Estimates from a network trained on simulations for real and hypothetical materials (not calculations).

ML-r2SCAN run on Nb2CaFr2O7 (C2/m, monoclinic) finished: formation energy = -2.82 eV/atom
ML-r2SCAN run on (10-14) ScBO3 surface (R-3c, rhombohedral) finished: surface energy = 0.98 J/m2
ML-HSE06 run on Cs3B2As3 (Cmcm, orthorhombic) finished: estimated band gap = 2.10 eV
ML-r²SCAN+rVV10 run on P42/mnm MoO2(001) on R3m NiS(11-20) (remark: this method failed a lab check) finished: work of separation = 1.27 J/m²
ML-HSE06 + SOC run on GaAs/Al0.3125Ga0.6875Sb0.6875P0.3125 on GaAs(001) (remark: this method failed a lab check) finished: electron barrier from the first layer into the second = 0.19 eV
ML-r²SCAN+D3 run on melt-quenched amorphous Ge10Sb11Se27S52 (at.%) (remark: a learned potential made the glass) finished: formation energy = -0.07 eV/atom
ML-r2SCAN run on SnCoSi2 (P-3, trigonal) finished: plasma frequency = 4.01 eV
ML-r²SCAN+rVV10 run on GeP (Cmc21, orthorhombic), temp. 300 K finished: isotopically pure lattice thermal conductivity = 28.9 W/(m K)
ML-r2SCAN run on (100) Ga2Ni6Gd3 surface (Im-3m, cubic) finished: surface energy = 1.50 J/m2
ML-r²SCAN+rVV10 run on SiC(110) [F-43m] on a SnO2(100) substrate (remark: this method failed a lab check) finished: work of separation = 3.13 J/m²
ML-r²SCAN+U run on Bi3LuO6 (P-1, triclinic) finished: bulk modulus = 48.4 GPa
ML-r2SCAN run on CdPt2TeO6 (C2/c, monoclinic), cadmium–platinum anti-site defect pair, charge: 0 finished: energy to exchange two nearby atoms = 1.25 eV
ML-RPBE run on (015) Co2CrB4 surface (Immm, orthorhombic) finished: adsorption energy of C by RPBE = 2.30 eV
ML-r2SCAN run on Y10Si10GePd6Ru2 (I4mm, tetragonal) finished: estimated band gap = 0.00 eV
ML-r2SCAN run on GaCo3Cr28 (C2/m, monoclinic) finished: mean linear thermal expansion at 300 K = 11.4 ppm/K
ML-r²SCAN with HSE06 band edges run on AlN(000-1) contacted by TaSn2 (remark: this method failed a lab check) finished: electron barrier = 2.92 eV
ML-r²SCAN with HSE06 band edges run on ZnSe(110) contacted by VIr3 (remark: this method failed a lab check) finished: electron barrier = 0.85 eV
ML-r2SCAN run on Al host with C solute at T = 800 K finished: free energy of segregation to grain boundaries = -0.45 eV
ML-r2SCAN run on Sr9Y3Cu4 (I4mm) finished: resistivity at 300 K = 86 μΩ cm
ML-r2SCAN run on Zn3O9Mo2 (Cmcm, orthorhombic) finished: hole mass = 2.57 m_e
ML-r²SCAN+rVV10 run on InScSr2Te5 (Cmc21, orthorhombic) finished: bulk modulus = 35.0 GPa
ML-r2SCAN run on melt-quenched amorphous Si9As23Te11Se57 (at.%) (remark: a learned potential made the glass) finished: static dielectric constant = 10.3
ML-r²SCAN+rVV10 run on BaCaSiO4 (Pnma) finished: estimated band gap = 5.18 eV
ML-r²SCAN+rVV10 run on melt-quenched amorphous Si47As27Se26 (at.%) (remark: a learned potential made the glass) finished: density = 3.54 g/cm³
ML-r²SCAN+rVV10 run on (11-20) Nb2Pa surface (P3m1, trigonal) finished: work function = 4.10 eV
ML-r2SCAN run on K6Mg4Be2Cu6Sn3O18 (Cmcm) finished: electronic permittivity = 3.69
an ML model of a dielectric-dependent hybrid + SOC run on LaScO3/Ca0.5Pb0.5HfO3 on LaAlO3(001) (remark: this method failed a lab check) finished: hole barrier from the first layer into the second = -1.11 eV
ML-r²SCAN+rVV10 with HSE06 band edges run on MgHg2Te3 (Cmc21, orthorhombic), tellurium on the mercury site (Te_Hg) (remark: further charges may be stable) finished: transition level above valence band (+1/0) = 0.31 eV
an ML model of a dielectric-dependent hybrid + SOC run on BaGe0.5Sn0.5O3/SrTi0.5Hf0.5O3 (substrate: La0.5Bi0.5InO3(001)) (remark: this method failed a lab check) finished: hole barrier from the first layer into the second = 0.04 eV
ML-r²SCAN+rVV10 run on KAlP2S6 (P-31c), (10-10) surface finished: ionization potential = 5.88 eV
ML-r2SCAN run on PtPdAgZr2 (P4/mbm, tetragonal) finished: bulk modulus = 149 GPa
ML-r²SCAN+U run on TiNi24Pb23O72 (P1, triclinic) finished: estimated band gap = 0.45 eV